The numbers that follow are not calculations or measurements: all are machine-learned estimates of what the specified method would give. Some random noise has been added.

ML-predicted DFT-r2SCAN puts the segregation energy (dopant energy at the best interface site minus that inside the semiconductor) for substitutional N at the junction of NbSi₂ and Ge(110) (remark: an idealized interface) at about -2.26 eV.
Entry for one Bi atom in place of a host Si atom at the amorphous TaYO₄/Si(001) interface (remark: an idealized interface; a learned potential made the glass): ML-predicted DFT-r2SCAN dopant segregation energy (positive if the dopant prefers the semiconductor interior to every interface site) = about -0.6 eV.
We consider interstitial Zr sitting between the Sc₃Si₅ film and the SiGe(110) surface (remark: an idealized interface), for which the ML-predicted DFT-r2SCAN interface segregation energy (lowest-energy interface site minus semiconductor bulk site) is about -2.45 eV.
Note that the ML-predicted DFT-r2SCAN energy of segregation (dopant at the optimal interface site minus dopant in the semiconductor) for Cl at an interstitial site located at the Ge(001)/amorphous Al₂Si₂O₇ boundary (remark: an idealized interface; a learned potential made the glass) is about -2.02 eV.
With ML-predicted DFT-r2SCAN, the interface segregation energy for an interface between amorphous La₀.₆Sc₀.₄O₁.₅ and SiGe(001) containing Cu at an interstitial site (remark: an idealized interface; a learned potential made the glass) is -0.6 eV.
Note on the Co interstitial at the interface that Si(111) forms with Y₃Ge₅ (remark: an idealized interface): dopant segregation energy with ML-predicted DFT-r2SCAN is about -1.9 eV.
The predicted interfacial segregation energy for substitutional B on the Si site in the interfacial region of Re (hcp)/Si(111) (remark: an idealized interface), using ML-predicted DFT-r2SCAN, is -0.90 eV.
Estimated segregation energy (dopant energy at the best interface site minus that inside the semiconductor) for an interface between ScRh₃ and Si(001) containing interstitial Al (remark: an idealized interface) (ML-predicted DFT-r2SCAN): -2.7 eV.
For a single Nb interstitial at the interface of RhGe on Si(001) (remark: an idealized interface), ML-predicted DFT-r2SCAN gives the solute segregation energy (energy with the dopant at its preferred interface site less that with it in the semiconductor) as -1.95 eV.
For substitutional Ge at the buried interface of Ta₂Ni-covered Si(111) (remark: an idealized interface), the segregation energy (dopant energy at the best interface site minus that inside the semiconductor) expected from ML-predicted DFT-r2SCAN is 0.1 eV.
Note on the Co_i defect at the boundary between Si(001) and a film of Re₂P (relaxed from COD 9009204) (remark: an idealized interface): minimum segregation energy (interface minus semiconductor interior, at the most favourable site) with ML-predicted DFT-r2SCAN is about -2.2 eV.
When the Ti_i defect at the interface of Si(001) with an overlayer of V₂C (relaxed from COD 1533881) (remark: an idealized interface) is treated with ML-predicted DFT-r2SCAN, the segregation energy per atom (most stable interface position minus a position inside the semiconductor) is about -2.2 eV.
We report the ML-predicted DFT-r2SCAN interfacial segregation energy for the Ga-on-Si substitution at the interface of Sn (white tin) on Si(111) (remark: an idealized interface) as -1.09 eV.
We consider HfB₂ on Si(001) with a single Li interstitial at the interface (remark: an idealized interface), for which the ML-predicted DFT-r2SCAN dopant segregation energy is -0.5 eV.
The best-site segregation energy (interface minus semiconductor interior) obtained with ML-predicted DFT-r2SCAN for an interface between ScGa₂ and SiGe(001) containing a single Zr interstitial (remark: an idealized interface) is about -2.2 eV.
Next is the NiP₃ (relaxed from COD 1526484)/Si(110) heterointerface hosting a single Hf interstitial (remark: an idealized interface), where ML-predicted DFT-r2SCAN puts the interfacial segregation energy (energy at the preferred interface site, taking the semiconductor interior as zero) at about -3.3 eV.
